Surrogate-model predictions

ML-estimated HSE06 gives a nearest-neighbor pair of a Cd_Hf substitution and boron substituting for hafnium in polar orthorhombic HfO2 a binding energy associated with B_Hf(0) + Cd_Hf(-1) → B_Hf–Cd_Hf(-1) of 1.19 eV. estimated HSE06 predicts that the Cl_C-Sc_Si pair in 4H-SiC (P63mc) has a binding energy of the neutral pair of 3.44 eV.